# Surrogate-model predictions for known or invented materials (not calculations)

* Fe4HfSc (space group #216): ML-r2SCAN meta-GGA free-carrier plasma frequency 3.59 eV
* Ga8Cu3Y3 (space group #71): ML-r2SCAN meta-GGA free-carrier plasma frequency 3.29 eV
* Co6Be4Mn12Ca2P11 (space group #5): ML-r2SCAN meta-GGA free-carrier plasma frequency 1.12 eV
* GaMnY (space group #62): ML-r2SCAN meta-GGA free-carrier plasma frequency 1.84 eV
* In5Ag4Sr2 (space group #71): ML-r2SCAN meta-GGA free-carrier plasma frequency 4.25 eV
* AlAu3Ge (space group #8): ML-r2SCAN meta-GGA free-carrier plasma frequency 5.44 eV
* Rh2PdMg8 (space group #12): ML-r2SCAN meta-GGA free-carrier plasma frequency 4.99 eV
* Rh4Fe2Cr9Ti (space group #111): ML-r2SCAN meta-GGA free-carrier plasma frequency 2.44 eV
* Ge6Rh5Pd (space group #71): ML-r2SCAN meta-GGA free-carrier plasma frequency 4.35 eV
* RbCa8La3Y (space group P-3): ML-r2SCAN meta-GGA free-carrier plasma frequency 1.29 eV
* Co15Al3Zr10Ge2 (space group #2): ML-r2SCAN meta-GGA free-carrier plasma frequency 1.68 eV
* RuAgZn2Sc6 (space group #11): ML-r2SCAN meta-GGA free-carrier plasma frequency 1.88 eV
* Rh4Fe (space group #87): ML-r2SCAN meta-GGA free-carrier plasma frequency 3.76 eV
* Ni9Co3Zn4Hf8 (space group #129): ML-r2SCAN meta-GGA free-carrier plasma frequency 2.70 eV
* ordered MgSn0.75Si0.25 (space group #123): ML-r2SCAN meta-GGA free-carrier plasma frequency 7.96 eV
* Rh6VCr5 (space group #71): ML-r2SCAN meta-GGA free-carrier plasma frequency 3.56 eV
* Au2RhCo4Al (space group #123): ML-r2SCAN meta-GGA free-carrier plasma frequency 5.14 eV
* Ag6Ga9In9MgCa5 (space group #156): ML-r2SCAN meta-GGA free-carrier plasma frequency 4.06 eV
* GaV9Ge2 (space group #47): ML-r2SCAN meta-GGA free-carrier plasma frequency 2.49 eV
* Pt16NiRe2CuFe2 (space group #160): ML-r2SCAN meta-GGA free-carrier plasma frequency 3.18 eV
* Ca9Ge3N2 (space group P-3m1): ML-r2SCAN meta-GGA free-carrier plasma frequency 2.17 eV
* Ga2CoTi2 (space group #141): ML-r2SCAN meta-GGA free-carrier plasma frequency 1.89 eV
* Fe7Ti5 (space group #69): ML-r2SCAN meta-GGA free-carrier plasma frequency 3.26 eV
* Pt9IrFe2 (space group #123): ML-r2SCAN meta-GGA free-carrier plasma frequency 4.17 eV
* Au10Pd2Ba (space group #69): ML-r2SCAN meta-GGA free-carrier plasma frequency 4.38 eV
* PdMgCaGe2 (space group #119): ML-r2SCAN meta-GGA free-carrier plasma frequency 4.51 eV
* Cu6Fe7Si3 (space group #123): ML-r2SCAN meta-GGA free-carrier plasma frequency 4.13 eV
* Co2Ag5Ti (space group #139): ML-r2SCAN meta-GGA free-carrier plasma frequency 3.39 eV
* ordered Sn0.8Si0.2 (space group #164): ML-r2SCAN, from the Fermi surface average plasma frequency 3.12 eV
* Tl3InZr5 (space group #193): ML-r2SCAN meta-GGA free-carrier plasma frequency 2.51 eV
* Hf3Co8In (space group P3m1): ML-r2SCAN meta-GGA free-carrier plasma frequency 2.33 eV
* V2RhCoIr2Sc2 (space group P-4m2): ML-r2SCAN meta-GGA free-carrier plasma frequency 3.15 eV